| Formula | Space group | Functional | Predicted energy gap [eV] |
|---|---|---|---|
| GeInRuS6 | No. 102 | ML-HSE06 | 0.8 |
| La5N6V | No. 12 | ML-HSE06 | 0.0 |
| C2H3CuN4 | No. 14 | ML-HSE06 | 3.9 |
| SrAl2O4 | I4/mcm | ML-HSE06 | 5.9 |
| Na2O4ScTl | No. 10 | ML-HSE06 | 2.9 |
| C2H9NiNO7Nb2 | No. 2 | ML-HSE06 | 4.4 |
| Pt4Zn | No. 139 | ML-HSE06 | 0.0 |
| O6Rb3RhTl2 | No. 12 | ML-HSE06 | 1.9 |
| B6N | No. 166 | ML-HSE06 | 2.7 |
| BaCa2SbAs | P4mm | ML-HSE06 | 2.0 |
| Ba(BF4)2 (barium tetrafluoroborate) | No. 166 | ML-HSE06 | 10.4 |
| La2Ni3O12Sb2Sr | No. 1 | ML-DD-r2SCANH with spin-orbit coupling | 4.6 |
| O15H16Cl4S2Sn | C2/c | ML-HSE06 | 5.5 |
| Br2SSc2Se | No. 25 | ML-HSE06 | 2.6 |
| Cs6O7S2 | No. 2 | ML-HSE06 | 4.1 |
| RbBeSi2NH6F22 | P1 | ML-GW (G₀W₀@r2SCAN) | 10.6 |
| AcFeO6SrTa | No. 4 | ML-HSE06 | 3.0 |
| V5SiO8 | Pnma | ML-HSE06 | 1.2 |
| Ni2SnAs3 | C2/m | ML-HSE06 | 0.0 |
| Bi6Ti6Zr | No. 191 | ML-HSE06 | 0.0 |
| Al3Ga5O16Zn4 | No. 160 | ML-HSE06 | 4.4 |
| Mg3B2N4 | Pmm2 | ML-HSE06 | 2.4 |
| CoCs4F12PdZn2 | No. 156 | ML-HSE06 | 2.8 |
| CrI4Tl3 | No. 5 | ML-HSEsol | 1.8 |